Rough figures, taken from calculations and perturbed at random.

The predicted conduction offset (film less substrate) for the hexagonal CuScO2 (10-10)/cubic BP (110) heterointerface, using approximate r2SCAN+rVV10 with HSE06 band edges, is about 0.4 eV.
Using approximate r2SCAN+rVV10 with HSE06 band edges, we find that the conduction offset (film less substrate) for the InSe (0001) [P63/mmc]/orthorhombic SrV2O6 (001) heterointerface is about -0.82 eV.
The short answer is that the approximate r2SCAN+rVV10 with HSE06 band edges conduction offset (film less substrate) for the cubic CuBr (110)/orthorhombic AlGaN2 (100) [wurtzite (11-20)] heterointerface is -0.9 eV.
This section concerns the monoclinic SrGeO3 (10-1)/rhombohedral YOF (0001) heterointerface, whose conduction offset (film less substrate) in approximate r2SCAN+rVV10 with HSE06 band edges is about -2.67 eV.
Modelling the cubic MgTe2 (100)/orthorhombic ScAlN2 (010) [wurtzite (10-10)] heterointerface with approximate r2SCAN+rVV10 with HSE06 band edges, one finds that the conduction offset (film less substrate) is -0.38 eV.
Approximate r2SCAN+rVV10 with HSE06 band edges predicts the conduction offset (film less substrate) for the cubic GeTe (100)/rhombohedral ZrCl2 (0001) heterointerface to be about -1.07 eV.
